{"compound": "Rb10V10Ge2Pt3O40", "space_group": "P-4", "method": "ML-r2SCAN", "shear modulus [GPa]": 18.0}
{"compound": "Ru3Ir/a-ZrO2 interface", "method": "ML-r2SCAN", "remark": "a learned potential made the glass", "unrelaxed work of separation [J/m²]": 2.13}